All results below come from a machine-learned surrogate that estimates what the named method would give; none is a calculation or measurement. Some random noise has been added.

According to surrogate DFT-r2SCAN, the interfacial dopant segregation energy for the iron interstitial at the plane of contact between LaOs2 and Si (111) (remark: an idealized interface) equals -2.07 eV.
What does surrogate DFT-r2SCAN give for the bulk-to-interface segregation energy of NiSi2 on Ge (110) with titanium at an interstitial site at the interface (remark: an idealized interface)? -3.4 eV.
Our surrogate DFT-r2SCAN estimate of the segregation energy per atom (most stable interface position minus a position inside the semiconductor) for the Ta_i defect at the Si (111) face beneath a layer of Y3Ge5 (remark: an idealized interface) is -0.1 eV.
Note on boron on a host lattice site where Pt3Si meets Ge (001) (remark: an idealized interface): segregation energy (energy change on moving the dopant from inside the semiconductor to its most stable interface site) with surrogate DFT-r2SCAN is -0.1 eV.
Evaluating the energy of segregation (dopant at the optimal interface site minus dopant in the semiconductor) for the Mo/Si (110) heterointerface hosting the Ge_Si substitutional defect (remark: an idealized interface) with surrogate DFT-r2SCAN gives -0.34 eV.
The surrogate DFT-r2SCAN prediction for the segregation energy (final minus initial energy as the dopant leaves the semiconductor interior for the best interface site) of the B_Si substitutional defect at the boundary between Si (110) and a film of Au (fcc) (remark: an idealized interface) is about 0.1 eV.
The surrogate DFT-r2SCAN data give the dopant segregation energy (positive if the dopant prefers the semiconductor interior to every interface site) for the Cr_i defect at the interface that Si (111) forms with Ti2Ga3 (remark: an idealized interface) as about -2.3 eV.
We report the surrogate DFT-r2SCAN bulk-to-interface transfer energy (dopant energy at the best interface site minus that in the semiconductor) for an extra boron atom between lattice sites at the interface of Mo3Ga on Si (110) (remark: an idealized interface) as about -3.47 eV.
